Surrogate-model predictions

- cubic SrTiO3(110) with a cubic Mg2Si(111) overlayer: ML-r²SCAN+rVV10 separation work 1.07 J/m2
- tetragonal zirconia-structured HfO2(101) with a Ca(001) overlayer: ML-r²SCAN+rVV10 (remark: this method failed a lab check: a work of adhesion's change between two substrates) ideal work of separation (W_sep) 1.24 J/m2
- cubic CdTe(100) with a bcc Cr(100) overlayer: ML-r²SCAN+rVV10 (remark: this method failed a lab check: work of separation) separation work 1.36 J/m2
- hexagonal Sr(10-10) with a CaCu5-type YCo5(0001) overlayer: ML-r²SCAN+rVV10 separation work 2.49 J/m2
- rhombohedral Sb2Te2Se(0001) with a cubic NiMnSb(110) overlayer: ML-r²SCAN+rVV10 (remark: this method failed a lab check: work of separation) separation work 0.72 J/m2
- Pm-3m LaZn(110) on I4/mmm WSi2(101): ML-r²SCAN+rVV10 separation work 2.87 J/m2
- Fm-3m ZrC(100) on Fd-3m La2Sn2O7(100): ML-r²SCAN+rVV10 (remark: this method failed a lab check: work of separation) separation work 1.74 J/m2
- cubic CdS(100) with a cubic KZnF3(100) overlayer: ML-r²SCAN+rVV10 separation work 0.92 J/m2